Surrogate-model predictions

crystal  space group  case  method  result
3C-SiC  F-43m  nearest-neighbour configuration of a single Fe interstitial and the B-on-Si substitution  surrogate HSE06  binding energy of the complex formed via B_Si(-1) + Fe_i(+1) → B_Si–Fe_i(0) 1.57 eV
CuAu-I ordered InGaAs2  -  1NN complex of the N_i defect with one F atom in place of a host As atom, an ordered alloy  ML-predicted HSE06  binding energy evaluated at the valence band's top 1.26 eV
silicon  -  interstitial Ni atom paired with P substituting for Si at nearest-neighbour distance  estimated HSE06  binding energy (positive if they attract) (P_Si(+1) + Ni_i(0) → P_Si–Ni_i(+1)) -0.08 eV
zinc-blende SiGe  -  complex of a B_Ge substitution and a P_Ge substitution, an ordered alloy  estimated HSE06  binding energy at E_F = the valence band's top 0.2 eV
monoclinic HfO2  -  tin atom occupying a hafnium site beside substitutional lutetium on the hafnium sublattice  ML-predicted HSE06  association energy for Lu_Hf(0) + Sn_Hf(0) → Lu_Hf–Sn_Hf(0) 0.15 eV
HfZrO4  Pc  O on Hf's site next to interstitial Mn, an ordered alloy  ML-predicted HSE06  binding energy (positive if they attract) (O_Hf(+1) + Mn_i(+4) → O_Hf–Mn_i(+5)) 1.54 eV
zinc-blende ZnS  -  nearest-neighbour pair of the Ag-on-Zn substitution and an interstitial Li atom  surrogate HSE06  binding energy with the Fermi level at the valence band's top 0.28 eV
α-quartz SiO2  -  complex of Cd at a Si site and Lu on the Si site  estimated HSE06  binding energy (positive if they attract) (Cd_Si(0) + Lu_Si(+1) → Cd_Si–Lu_Si(+1)) 2.03 eV
wurtzite GaN  P63mc  F atom at an interstitial site paired with a Ni_i interstitial  ML-predicted HSE06  neutral-state association energy 2.12 eV
zinc-blende InP  F-43m  Sr in place of one In atom next to a Zn_In substitution  ML-estimated HSE06  binding energy (positive if they attract) (Sr_In(-1) + Zn_In(-1) → Sr_In–Zn_In(-2)) -0.19 eV
m-ZrO2  -  Zn_Zr-F_i pair  ML-HSE06  binding energy (Fermi level at mid-gap) -0.03 eV
monoclinic Ga2O3  -  Mo on the Ga site beside Mo in place of one Ga atom  ML-estimated HSE06  binding energy of the complex formed via Mo_Ga(0) + Mo_Ga(+1) → Mo_Ga–Mo_Ga(+1) 0.12 eV
bulk 2H-MoS2  -  Se_S-Be_i complex  ML-estimated HSE06  binding energy of the complex formed via Se_S(0) + Be_i(+1) → Se_S–Be_i(+1) -0.05 eV
zircon (ZrSiO4)  -  Be atom at an interstitial site beside Nb at a Si site  estimated HSE06  pair binding energy at total charge +1 1.41 eV
zinc-blende GaSb  -  interstitial H atom immediately neighbouring Ge at a site normally held by Ga  ML-HSE06  defect-pair binding energy for Ge_Ga(+1) + H_i(-1) → Ge_Ga–H_i(0) 0.61 eV
bixbyite In2O3  Ia-3  Br on O's site next to Mo on In's site  ML-predicted HSE06  complex binding energy, Br_O(+1) + Mo_In(+1) → Br_O–Mo_In(+2) -0.34 eV
zinc-blende ZnSe  -  As on Se's site next to Nb on Zn's site  ML-estimated HSE06  pair binding energy at total charge 0 0.78 eV
bixbyite Sc2O3  -  interstitial Be paired with an extra, interstitial Cu atom  ML-predicted HSE06  binding energy (positive if they attract) (between neutral defects) 0.74 eV
h-BN  -  Na in place of one B atom beside Li replacing a B atom  ML-HSE06  binding energy (positive if they attract) (Fermi level at the valence band's top) 3.31 eV
wurtzite ZnO  -  Cl_O substitutional defect adjacent to substitutional Te on the O site  ML-HSE06  binding energy (positive if they attract) (between neutral defects) 0.01 eV